Machine-learning estimates, not calculations

surrogate r2SCAN+rVV10 predicts that a BaAg2(112)/Cu(111) stack has a W_sep of 1.99 J/m2. surrogate r2SCAN+rVV10 predicts that a Nb3Sn(100)/InTaO4(110) stack (remark: this method failed a lab check: work of separation) has a W_sep of 2.48 J/m2. surrogate r2SCAN+rVV10 gives a BaCu2S2(100)/TiO2(101) (I41/amd) stack a W_sep of 0.88 J/m2. surrogate r2SCAN+rVV10 gives a CrO2(100)/NbGa3(001) stack a W_sep of 2.03 J/m2. surrogate r2SCAN+rVV10 gives a hexagonal YSi2(10-10)/RbNdS2(10-11) stack (remark: this method failed a lab check: work of separation) a W_sep of 0.42 J/m2. surrogate r2SCAN+rVV10 predicts that Fm-3m Ir(110) on Fd-3m SrPd2(100) has a W_sep of 3.44 J/m2. surrogate r2SCAN+rVV10 gives a Tl(0001)/Li2CO3(001) stack (remark: this method failed a lab check: a work of adhesion's change between two substrates) a W_sep of 0.36 J/m2. surrogate r2SCAN+rVV10 predicts that Pnma Co2Si(101) on P-6m2 WN(10-10) has a W_sep of 2.83 J/m2. surrogate r2SCAN+rVV10 predicts that a MnPt(001)/PaAs(100) stack has a W_sep of 3.64 J/m2. surrogate r2SCAN+rVV10 gives Pm-3m FeNi3(111) on Pnma Ca2Ge(100) (remark: this method failed a lab check: work of separation) a W_sep of 1.63 J/m2. surrogate r2SCAN+rVV10 predicts that a NbTe2(10-1)/ZrB12(100) stack has a W_sep of 1.04 J/m2. surrogate r2SCAN+rVV10 gives a NiSb(10-11)/MgI2(01-11) stack (remark: this method failed a lab check: work of separation) a W_sep of 0.71 J/m2. surrogate r2SCAN+rVV10 gives I4/mmm TiGa3(001) on I4/mcm Ba3TiS5(001) (remark: this method failed a lab check: work of separation) a W_sep of 1.01 J/m2. surrogate r2SCAN+rVV10 predicts that a Co2MnGa(110)/Cs2HgO2(110) stack (remark: this method failed a lab check: work of separation) has a W_sep of 1.35 J/m2. surrogate r2SCAN+rVV10 gives a ZrTe(10-10)/Ni2In3(10-10) stack a W_sep of 0.98 J/m2. surrogate r2SCAN+rVV10 predicts that a Nb3Te(111)/BaF2(111) stack (remark: this method failed a lab check: work of separation) has a W_sep of 1.38 J/m2.